These notes report only estimates from a machine-learned model of what the named methods would give, not calculations or measurements. Some random noise has been added.

The relaxed work of separation that estimated r2SCAN assigns to a film of Ga(010) on WSi2(101) (molybdenum disilicide structure) with 11.1 atoms of S per square nanometre at the interface (remark: not checked against measurements) is about 0.7 J/m².
The estimated r2SCAN functional places the solute segregation energy (energy with the dopant at its preferred interface site less that with it in the semiconductor) for the amorphous Sc0.9Al0.1O1.5/Si(001) heterointerface hosting interstitial Zr (remark: an idealized interface; a learned potential made the glass) at -3.9 eV.
The neutral-interstitial binding energy obtained with estimated HSE06 for an interstitial Li atom attached to the N3V complex in Ge is 2.1 eV.
In this work, the incremental binding energy (separate cluster and interstitial minus the combined complex, all neutral) for a monovacancy with three In substituted in its first shell in germanium with Pt at an interstitial site attached at the estimated HSE06 level is 2.53 eV.
If you need the interfacial segregation energy for Sn at a site normally held by Si where amorphous SiO2 meets SiGe3(001) (remark: an idealized interface; a learned potential made the glass), estimated r2SCAN gives -0.3 eV.
With exchange and correlation described by estimated HSE06, the pair binding energy for a defect pair in Si (Fd-3m) with Nb at an interstitial site next to one Co atom in place of a host Si atom (remark: all defects neutral) is about 2.43 eV.
If estimated r2SCAN+rVV10 is used for W(110) in contact with Si-ended Ti3SiC2(0001) (312 MAX structure) across an interface containing 8.6 Cl atoms per square nanometre (remark: this method has passed no lab check, and failed one on pairs that react), the resulting relaxed separation work is 0.4 J/m².
What does estimated HSE06 give for the pair binding strength (energy by which the neutral pair lies below its separate neutral constituents) of an extra Zn atom between lattice sites immediately neighbouring Sb substituting for Si in SiGe, ordered as zinc blende (the real alloy is random)? 0.7 eV.
In the estimated r2SCAN description of the interface between Sb(0001) and W2B(101) (CuAl2 structure) containing an amount of Zr equivalent to 0.67 ML (remark: not checked against measurements), the separation energy per unit area (after relaxation, impurity kept on the side that minimizes the energy) is 2.2 J/m2.
With estimated r2SCAN, the segregation energy (dopant energy at the best interface site minus that inside the semiconductor) for an interface between W (bcc) and Ge(110) containing an interstitial Ru atom (remark: an idealized interface) is -3.4 eV.
Note on an interface holding Cr at a dose of 4.1e14 cm^-2 between Mo(110) and HfO2(111) (baddeleyite structure) (remark: not checked against measurements): film-substrate work of separation (including relaxation, with the impurity remaining on the surface where it is more stable) with estimated r2SCAN is 0.8 J/m².
